Rough figures, taken from calculations and perturbed at random

Compound & Space group & System & Functional & Remark & Result \\
\hline
alpha-Al2O3 & R-3c & C–F defect pair (C_O–F_O) & approximate HSE06 & C_O–F_O(+7) has rearranged away from the named sites; C_O–F_O(+7) may not be converged; C_O–F_O(+5) may not be converged; the host may rearrange around C_O–F_O(+5) & transition level below conduction band (+7/+5) 7.37 eV \\
monoclinic HfO2 & P2_1/c & C–H defect pair (C_O–H_i) & approximate HSE06 & - & transition level below conduction band (+3/+1) 3 eV \\
zinc-blende Si0.5Ge0.5 & - & C–vacancy defect pair (C_Si–Vac_Si), compositionally ordered alloy & approximate HSE06 & C_Si–v_Si(+2) can rearrange into a lower defect; C_Si–v_Si can rearrange into a lower defect; at or just beyond a band edge in HSE06 & transition level below conduction band (+2/+1) 1.52 eV \\
cubic Sc2O3 & Ia-3 & vacancy of O next to interstitial H & approximate HSE06 & the atom fills the vacancy & transition level below conduction band (+1/0) 0.77 eV \\
diamond cubic Si & - & Ga–Se defect pair (Ga_Si–Se_Si) & approximate HSE06 & - & transition level below conduction band (+1/0) -0.41 eV \\
HfSiO4 & I41/amd & Si on Hf's site next to Y on Hf's site & approximate HSE06 & - & transition level below conduction band (-2/-3) 1.02 eV \\
cubic In2O3 & - & F–Mg defect pair (F_O–Mg_In) & approximate HSE06 & - & transition level below conduction band (+1/0) 2.26 eV \\
wurtzite GaN & P63mc & As on N's site next to Fe on Ga's site & approximate HSE06 & - & transition level below conduction band (+1/0) 1.88 eV \\